Properties predicted by machine learning.

With ML-r2SCAN, we obtain for CaHfN2 in I4_1/amd a lattice contribution to the thermal conductivity at 300 K (directional average, single isotope per element, r2SCAN + BTE) of 8.8 W/(m K).

With ML-r2SCAN+rVV10, we obtain for AsBa3N in Pnma (T = 300 K) an isotopically pure lattice thermal conductivity of 0.92 W/(m K).

Calculations on defect chalcopyrite magnesium gallium selenide (T = 300 K) with ML-r2SCAN+rVV10 yield an isotopically pure lattice thermal conductivity of 7.0 W/(m K).

Calculations on Co2F6Fe in C2/m (T = 300 K) with ML-r2SCAN+U yield an isotopically pure lattice thermal conductivity of 5.2 W/(m K).

Calculations on S2ScTl in R-3m with ML-r2SCAN+rVV10 yield a lattice contribution to the thermal conductivity at 300 K (directional average, single isotope per element, r2SCAN + BTE) of 2.29 W/(m K).

With ML-r2SCAN, we obtain for Lu3NbO7 in P2_1/c (temperature: 300) a lattice contribution to the thermal conductivity at 300 K (directional average, single isotope per element, r2SCAN + BTE) of 2.19 W/(m K).

Calculations on CK2O8Si2Sr in P6_322 (T = 300 K) with ML-r2SCAN yield an isotopically pure lattice thermal conductivity of 1.54 W/(m K).

Calculations on Ca2F12Li2LuNd in Cmme (T = 300 K) with ML-r2SCAN yield an isotopically pure lattice thermal conductivity of 2.74 W/(m K).

Calculations on Be2GeSiN4 in I-4 (at 300 K) with ML-r2SCAN yield an isotopically pure lattice thermal conductivity of 112 W/(m K).

Calculations on BaLa2Nb2N6 in P-1 (at 300 K) with ML-r2SCAN yield an isotopically pure lattice thermal conductivity of 2.44 W/(m K).

Calculations on GeMgO6SnSr in Cm with ML-r2SCAN yield a lattice contribution to the thermal conductivity at 300 K (directional average, single isotope per element, r2SCAN + BTE) of 5.3 W/(m K).

With ML-r2SCAN+rVV10, we obtain for chromium selenide bromide (CrSeBr) in Pmmn (T = 300 K) an isotopically pure lattice thermal conductivity of 10.0 W/(m K).

With ML-r2SCAN+rVV10, we obtain for Ca2Ge3Se12Si3 in P-6c2 a lattice contribution to the thermal conductivity at 300 K (directional average, single isotope per element, r2SCAN + BTE) of 1.01 W/(m K).

With ML-r2SCAN+rVV10, we obtain for CsSmS2 in R-3m (at 300 K) an isotopically pure lattice thermal conductivity of 3.6 W/(m K).

Calculations on BeCdTe2 in Pmc2_1 (T = 300 K) with ML-r2SCAN yield an isotopically pure lattice thermal conductivity of 7.1 W/(m K).

With ML-r2SCAN, we obtain for CHfO4 in I4_1/amd (T = 300 K) an isotopically pure lattice thermal conductivity of 17.5 W/(m K).

With ML-r2SCAN, we obtain for PoRa in P6_3 (temperature: 300) a lattice contribution to the thermal conductivity at 300 K (directional average, single isotope per element, r2SCAN + BTE) of 1.81 W/(m K).

With ML-r2SCAN, we obtain for CsRh5S8 in C2/m a lattice contribution to the thermal conductivity at 300 K (directional average, single isotope per element, r2SCAN + BTE) of 3.8 W/(m K).

With ML-r2SCAN, we obtain for Cd27Se4Te23 in F-43m a lattice contribution to the thermal conductivity at 300 K (directional average, single isotope per element, r2SCAN + BTE) of 2.81 W/(m K).

Calculations on TiZn2CuGe2O9 in Cm (at 300 K) with ML-r2SCAN yield an isotopically pure lattice thermal conductivity of 7.4 W/(m K).

Calculations on O6TiZr2 in P4_2/mnm (T = 300 K) with ML-r2SCAN yield an isotopically pure lattice thermal conductivity of 4.7 W/(m K).

Calculations on CsSb2F11 in P21/c with ML-r2SCAN yield a lattice contribution to the thermal conductivity at 300 K (directional average, single isotope per element, r2SCAN + BTE) of 0.50 W/(m K).

Calculations on Ca4Sc6O12Te in I-43m with ML-r2SCAN yield a lattice contribution to the thermal conductivity at 300 K (directional average, single isotope per element, r2SCAN + BTE) of 3.3 W/(m K).

With ML-r2SCAN, we obtain for Ge3Li2O4P4Zn3 in P222_1 (temperature: 300) a lattice contribution to the thermal conductivity at 300 K (directional average, single isotope per element, r2SCAN + BTE) of 11.0 W/(m K).

Calculations on GeSi5 in P-3m1 with ML-r2SCAN+rVV10 yield a lattice contribution to the thermal conductivity at 300 K (directional average, single isotope per element, r2SCAN + BTE) of 70 W/(m K).

With ML-r2SCAN, we obtain for AcO4Ta in P2_1/c (T = 300 K) an isotopically pure lattice thermal conductivity of 2.22 W/(m K).

With ML-r2SCAN+rVV10, we obtain for As3AuP8 in P2_1/c (temperature: 300) a lattice contribution to the thermal conductivity at 300 K (directional average, single isotope per element, r2SCAN + BTE) of 1.78 W/(m K).

With ML-r2SCAN, we obtain for C6H10N8O5 in P-1 (T = 300 K) an isotopically pure lattice thermal conductivity of 1.75 W/(m K).

With ML-r2SCAN+U, we obtain for Fe2OF3 in Imma (at 300 K) an isotopically pure lattice thermal conductivity of 7.5 W/(m K).

Calculations on Br6CCs7N in P1 (T = 300 K) with ML-r2SCAN yield an isotopically pure lattice thermal conductivity of 0.34 W/(m K).

Calculations on Ba4FeO15V3YZr in C2 (T = 300 K) with ML-r2SCAN yield an isotopically pure lattice thermal conductivity of 2.72 W/(m K).

With ML-r2SCAN+rVV10, we obtain for AgLi5Sb2 in P-4m2 (temperature: 300) a lattice contribution to the thermal conductivity at 300 K (directional average, single isotope per element, r2SCAN + BTE) of 1.88 W/(m K).